Estimates, from a fitted model

compound | ML-estimated refraction index
MgCa2N2 (Pn-3m), 2.32
Ni2.35Al0.65O4, 2.40
BiB4O6(ONa)3, 1.69
KFeW2O8, 1.88
KH2NbO4, 1.75
LaSbS2Cl2, 2.47
YP5 (yttrium pentaphosphide), 3.41
Hg3Rb10Cl16, 1.59
ScI3 (scandium triiodide), 2.30
InKSi2O6, 1.67
LaEuO3, 2.08
PbPt2I10, 3.13
Cd2H8Se3N2O12, 1.71
Na6Mg2Te4SeO16, 1.77
Ca3.7Ce0.3Bi3, 3.74
Ga3Na4RbS7, 2.00
DyYO3, 1.96
Tl3SbSe3, 3.60
RbAgC2N2, 1.49
NiRbI3, 2.11
EuCsSiO4, 1.78
Mo3Cr2Cs2O16, 1.99
TiCe(IrO4)2 (C2/c), 2.65
Pt2Mo2SeS7, 3.51